# Learned estimates of DFT results for known or invented materials

[ML-r²SCAN+rVV10] amorphous Sb68Se15Te17 (remark: a learned potential made the glass): elastic modulus (E) = 26.4 GPa